Learned estimates of DFT results for known or invented materials (not calculations)

| Compound | Space group | Method | Reflectance (450 nm) [%] |
|---|---|---|---|
| Sc3IrPd2 | Cmmm, No. 65 | ML-r2SCAN meta-GGA | 27.5 |
| TbZrZnCuRu | P-3m1, No. 164 | ML-r2SCAN meta-GGA | 51.8 |
| Hf5Ni2C3 | R-3m, No. 166 | ML-r2SCAN meta-GGA | 43.3 |
| LaMn2Al9 | P6/mmm | ML-r2SCAN meta-GGA | 55.9 |
| Y4Bi3Sb3Rh7 | Im-3m | ML-r2SCAN meta-GGA | 46.1 |
| Cu6GeGa | P4/mmm, No. 123 | ML-r2SCAN meta-GGA | 49.6 |
| Sr5Ca6Mn3Al3Cu3Pt3 | Fddd | ML-r2SCAN meta-GGA | 46.8 |
| SrSiGa4 | Cmcm, No. 63 | ML-r2SCAN meta-GGA | 69.1 |
| CaZn4 | P-43m | ML-r2SCAN meta-GGA | 67.3 |
| Fe8P7N | Fdd2 | ML-r2SCAN meta-GGA | 47.0 |
| Sc4Al3V | Pmm2, No. 25 | ML-r2SCAN meta-GGA | 47.7 |
| UFe4Cd8 | I4/mmm, No. 139 | ML-r2SCAN meta-GGA | 53.6 |
| Ba2IrAu | P21/m, No. 11 | ML-r2SCAN meta-GGA | 42.6 |
| CaInZn | P63mc, No. 186 | ML-r2SCAN meta-GGA | 58.6 |
| HfNi6Sn | P4/mmm | ML-r2SCAN meta-GGA | 50.5 |
| Ba2Au4Sn5 | Fmmm, No. 69 | ML-r2SCAN meta-GGA | 57.5 |